| Formula | Space group | Case | Method | Ionization energy [eV] |
|---|---|---|---|---|
| VF3 | C2/c | (100) surface, from the bulk band edges | ML-r2SCAN+U | 7.04 |
| tetragonal magnesium titanium oxide (Mg$_{3}$Ti$_{2}$O$_{7}$) | I4/mmm | (001) face, from the bulk band edges | ML-hybrid DFT (HSE06) | 6.58 |
| hexagonal ZnMg$_{2}$BN$_{3}$ | P6$_{3}$/mmc | (10$\bar{1}$0) face, from the bulk band edges | ML-DFT (r2SCAN) | 4.11 |
| SrTi(AsO4)2 | C2/c | (311) surface, from the bulk band edges | ML-DFT (r2SCAN) | 8.22 |
| monoclinic tin vanadium chloride (Sn$_{2}$V$_{2}$Cl$_{7}$) | P2$_{1}$/c | (10$\bar{1}$) face, from the bulk band edges | ML-hybrid DFT (HSE06) | 5.66 |
| C12H8Ag2CaN8 | C2/c | (001) surface, from the bulk band edges | ML-hybrid DFT (HSE06) | 6.46 |
| Zn2Re3Br14Cl2 | Imm2 | (010) surface, from the bulk band edges | ML-hybrid DFT (HSE06) | 7.04 |
| triclinic Cu$_{3}$Pa$_{2}$O$_{8}$ | P$\bar{1}$ | (100) face, from the bulk band edges | ML-DFT (r2SCAN) | 6.02 |
| trigonal TiRbIO$_{6}$ | P312 | (11$\bar{2}$2) face, from the bulk band edges | ML-DFT (r2SCAN) | 7.30 |
| Na2AuB5O9 | P212121 | (310) surface, from the bulk band edges | ML-hybrid DFT (HSE06) | 6.86 |
| SrO2 | C2/c | (22-1) surface, from the bulk band edges | ML-DFT (r2SCAN) | 4.64 |
| KNbSi3O9 | P-6c2 | (10-12) surface, from the bulk band edges | ML-hybrid DFT (HSE06) | 8.61 |
| orthorhombic Sr$_{2}$GeSe$_{2}$S$_{2}$ | Ama2 | (010) face, from the bulk band edges | ML-hybrid DFT (HSE06) | 4.91 |
| triclinic Co$_{2}$ZnMnMg$_{2}$O$_{8}$ | P$\bar{1}$ | (11$\bar{2}$) face, from the bulk band edges | ML-hybrid DFT (HSE06) | 7.14 |
| trigonal sodium thallium rhenium chloride (NaTlReCl$_{6}$) | P$\bar{3}$1c | (21$\bar{3}$1) face, from the bulk band edges | ML-r2SCAN+rVV10 | 6.30 |
| SrSe3 | P21/m | (100) surface, from the bulk band edges | ML-hybrid DFT (HSE06) | 5.64 |
| tetragonal La$_{2}$O$_{2}$Se | I4/mmm | (100) face, from the bulk band edges | ML-hybrid DFT (HSE06) | 4.42 |
| tetragonal bismuth vanadium oxide (BiVO$_{4}$) | I$\bar{4}$ | (100) face, from the bulk band edges | ML-DFT (r2SCAN) | 8.08 |
| trigonal calcium copper magnesium arsenide (Ca$_{3}$Cu$_{2}$Mg$_{2}$As$_{4}$) | P$\bar{3}$m1 | (01$\bar{1}$3) face, from the bulk band edges | ML-DFT (r2SCAN) | 3.20 |
| orthorhombic SiS$_{2}$ | Ibam | (010) face, from the bulk band edges | ML-r2SCAN+rVV10 | 6.44 |
| rhombohedral lutetium aluminum iodide (Lu$_{7}$AlI$_{12}$) | R$\bar{3}$ | (11$\bar{2}$0) face, from the bulk band edges | ML-r2SCAN+rVV10 | 3.96 |
| monoclinic potassium indium iodide (KInI$_{4}$) | P2$_{1}$/c | (001) face, from the bulk band edges | ML-hybrid DFT (HSE06) | 6.87 |
| triclinic C$_{14}$H$_{15}$IO$_{4}$S | P$\bar{1}$ | (100) face, from the bulk band edges | ML-DFT (r2SCAN) | 5.64 |
| monoclinic sodium zirconium bismuth oxide (NaZr$_{7}$BiO$_{16}$) | P2$_{1}$/c | (001) face, from the bulk band edges | ML-DFT (r2SCAN) | 5.89 |